A fitted model's guesses for real and hypothetical materials (not first-principles results):

Calculations on Cr in Pt at 400 K with ML-r²SCAN yield a free energy of segregation to grain boundaries of 0.05 eV.
With ML-PBEsol, we obtain for monoclinic BaCaPd$_{3}$PtO$_{2}$In$_{2}$ (space group Pm) a bulk modulus of 89 GPa.